Machine-learning estimates for known or invented materials (not first-principles results).

We ran ML-r2SCAN+rVV10 shifted to the HSE06 gap on C$_{7}$H$_{6}$O$_{2}$S$_{5}$ (space group P2$_{1}$) and found that its direct absorption onset at α = 10 μm⁻¹ is 3.24 eV.
When Na4Ru2H7V4O18 (space group P21/c) is calculated with ML-r2SCAN shifted to the HSE06 gap, the direct absorption onset at α = 10 μm⁻¹ is 2.48 eV.
We ran ML-r2SCAN+U shifted to the HSE06 gap on Ca$_{8}$TiMn$_{3}$Ni$_{4}$O$_{24}$ (space group P312) and found that its direct absorption onset at α = 10 μm⁻¹ is 2.15 eV.
We ran ML-r2SCAN+rVV10 shifted to the HSE06 gap on C$_{20}$H$_{16}$CoN$_{6}$O$_{10}$ (space group P$\bar{1}$) and found that its direct absorption onset at α = 10 μm⁻¹ is 4.67 eV.
We ran ML-r2SCAN+rVV10 shifted to the HSE06 gap on CsAg$_{2}$PdS$_{2}$ (space group C2/m) and found that its direct absorption onset at α = 10 μm⁻¹ is 1.91 eV.
When C14H17ClO3S (space group P21) is calculated with ML-r2SCAN+rVV10 shifted to the HSE06 gap, the direct absorption onset at α = 10 μm⁻¹ is 5.10 eV.
We ran ML-r2SCAN+rVV10 shifted to the HSE06 gap on LiCd$_{2}$GeAs$_{2}$P (space group P$\bar{1}$) and found that its direct absorption onset at α = 10 μm⁻¹ is 1.91 eV.
When Tl$_{2}$PdF$_{4}$ (space group I4/mmm) is calculated with ML-r2SCAN shifted to the HSE06 gap, the direct absorption onset at α = 10 μm⁻¹ is 4.56 eV.
When Tl$_{6}$HgI$_{2}$Br$_{6}$ (space group Fm$\bar{3}$m) is calculated with ML-r2SCAN+rVV10 shifted to the HSE06 gap, the direct absorption onset at α = 10 μm⁻¹ is 3.17 eV.
We ran ML-r2SCAN shifted to the HSE06 gap + SOC on Rb3K5Cl8 (space group R-3m) and found that its direct absorption onset at α = 10 μm⁻¹ is 7.08 eV.
We ran ML-r2SCAN shifted to the HSE06 gap on Y$_{3}$Np(BO$_{3}$)$_{4}$ (space group P3m1) and found that its direct absorption onset at α = 10 μm⁻¹ is 6.61 eV.
We ran ML-r2SCAN+rVV10 shifted to the HSE06 gap on C$_{16}$H$_{21}$FOGe (space group P$\bar{1}$) and found that its direct absorption onset at α = 10 μm⁻¹ is 4.32 eV.
We ran ML-r2SCAN+rVV10 shifted to the HSE06 gap on C$_{17}$H$_{16}$CdO$_{2}$Se$_{2}$ (space group P2$_{1}$) and found that its direct absorption onset at α = 10 μm⁻¹ is 3.77 eV.
When Zr(SO$_{4}$)$_{2}$ (space group R3) is calculated with ML-r2SCAN shifted to the HSE06 gap, the direct absorption onset at α = 10 μm⁻¹ is 5.89 eV.
We ran ML-r2SCAN+U+rVV10 shifted to the HSE06 gap on LiCdCl4 (space group P-1) and found that its direct absorption onset at α = 10 μm⁻¹ is 4.27 eV.
We ran ML-r2SCAN shifted to the HSE06 gap on TaVO$_{4}$F$_{2}$ (space group P1) and found that its direct absorption onset at α = 10 μm⁻¹ is 4.22 eV.
We ran ML-r2SCAN+rVV10 shifted to the HSE06 gap on C$_{15}$H$_{11}$NO$_{4}$ (space group C2/m) and found that its direct absorption onset at α = 10 μm⁻¹ is 3.49 eV.
When BaSrTiF$_{6}$ (space group Pbcn) is calculated with ML-r2SCAN+U shifted to the HSE06 gap, the direct absorption onset at α = 10 μm⁻¹ is 6.25 eV.
When Li3Ga2O3(BO3) (space group Cmc21) is calculated with ML-r2SCAN+rVV10 shifted to the HSE06 gap, the direct absorption onset at α = 10 μm⁻¹ is 6.56 eV.
We ran ML-r2SCAN+rVV10 shifted to the HSE06 gap on Hg$_{3}$WO$_{6}$ (space group P$\bar{1}$) and found that its direct absorption onset at α = 10 μm⁻¹ is 3.60 eV.
We ran ML-r2SCAN shifted to the HSE06 gap on BiCo₂Se₅Y (space group No. 1) and found that its direct absorption onset at α = 10 μm⁻¹ is 2.03 eV.
When KNaPaCl$_{6}$ (space group P$\bar{3}$1c) is calculated with ML-r2SCAN+rVV10 shifted to the HSE06 gap, the direct absorption onset at α = 10 μm⁻¹ is 6.51 eV.
When BaAu$_{2}$Br$_{8}$ (space group I$\bar{4}$) is calculated with ML-r2SCAN shifted to the HSE06 gap, the direct absorption onset at α = 10 μm⁻¹ is 2.25 eV.
We ran ML-r2SCAN shifted to the HSE06 gap on Rb$_{8}$As$_{3}$PO$_{11}$ (space group Cm) and found that its direct absorption onset at α = 10 μm⁻¹ is 6.05 eV.
When TlUBr$_{6}$ (space group Cc) is calculated with ML-r2SCAN+rVV10 shifted to the HSE06 gap, the direct absorption onset at α = 10 μm⁻¹ is 3.56 eV.
When FeScTaO$_{5}$ (space group Pbca) is calculated with ML-r2SCAN+U shifted to the HSE06 gap, the direct absorption onset at α = 10 μm⁻¹ is 4.29 eV.
When C5H7N3O (space group Cm) is calculated with ML-r2SCAN+rVV10 shifted to the HSE06 gap, the direct absorption onset at α = 10 μm⁻¹ is 4.71 eV.
We ran ML-r2SCAN shifted to the HSE06 gap on SrTl4W2O15 (space group Pc) and found that its direct absorption onset at α = 10 μm⁻¹ is 3.21 eV.
When LaFe$_{3}$(GaO$_{3}$)$_{4}$ (space group R32) is calculated with ML-r2SCAN+U shifted to the HSE06 gap, the direct absorption onset at α = 10 μm⁻¹ is 4.19 eV.
We ran ML-r2SCAN+U shifted to the HSE06 gap on Y$_{2}$FeAsO$_{6}$ (space group P2$_{1}$/c) and found that its direct absorption onset at α = 10 μm⁻¹ is 2.85 eV.
We ran ML-r2SCAN+U shifted to the HSE06 gap on Mn$_{3}$V$_{3}$FeP$_{6}$O$_{22}$ (space group P3) and found that its direct absorption onset at α = 10 μm⁻¹ is 4.57 eV.
We ran ML-r2SCAN+U shifted to the HSE06 gap on Li$_{2}$NiMn$_{3}$O$_{8}$ (space group P$\bar{1}$) and found that its direct absorption onset at α = 10 μm⁻¹ is 3.68 eV.